ML estimates

We ran ML-r²SCAN+rVV10 on a film of Cd (0001) on Sr-terminated SrZrO3 (010) (orthorhombic perovskite type) (remark: this method failed a lab check) and found that its work of separation W_sep is 0.66 J/m2. We ran ML-r2SCAN on TiNi2Ga on SiGe (110) and found that its interfacial energy is 0.53 J/m2. When Bi(TeO3)F (P2_1/m, No. 11) is calculated with ML-r²SCAN+rVV10, the average electron effective mass is 1.06 m0. We ran ML-r²SCAN+rVV10 with HSE06 band edges on I4/mmm Ca4P2O(110) on P3121 BaZnO2(01-12) and found that its barrier height for holes going from Ca4P2O to BaZnO2 is 2.51 eV. We ran ML-r²SCAN+rVV10 on amorphous In90N10 oxide (remark: a learned potential made the glass) and found that its Young's modulus (Y) is 107 GPa. When a Ta substitutional on Si in Sr2HgSiTe3S (Cm, No. 8) is calculated with an ML model of the study of a defect (r²SCAN, against HSE06's band edges) (remark: further charges may be stable), the E_form (mid-gap Fermi level, growth conditions favoring the defect) is 2.18 eV. We ran ML-r2SCAN on amorphous Al62Si16La17Ti5 oxide (remark: a learned potential made the glass) and found that its E_form is -3.23 eV/atom. When Y4SbPS2 (P2/m, No. 10) is calculated with ML-r2SCAN, the incompressibility is 84 GPa. When a SrZrO3/Pb0.5Ba0.5ZrO3 heterostructure on Sr0.5Pb0.5HfO3(001) is calculated with an ML model of a dielectric-dependent hybrid+SOC (remark: this method failed a lab check), the barrier height for electrons going from SrZrO3 to Ba0.5Pb0.5ZrO3 is -0.69 eV. When Na3Li3BiRhO6 (Fmmm, No. 69) is calculated with ML-r2SCAN, the hole eff. mass is 3.4 m0. We ran ML-r2SCAN on CaYNi4Sb2 (Pmm2, No. 25) and found that its incompressibility is 90 GPa. When the (0001) surface of Mg7B3 (P63mc) is calculated with ML-PBEsol, the specific surface energy is 0.72 J/m2. When LiAl3P2S2 (P-4m2, No. 115) is calculated with ML-r²SCAN+rVV10, the incompressibility is 67 GPa. We ran ML-HSE06 on Rb2InAlSe4 (C2/c, No. 15) and found that its estimated band-gap energy is 2.74 eV. We ran ML-r2SCAN on Zr6Fe7 (11-20) (R-3m, No. 166) and found that its workfunction is 3.78 eV. We ran ML-r²SCAN+rVV10 on HgBa2Se3 (Imm2, No. 44) and found that its E_f is -1.66 eV/atom.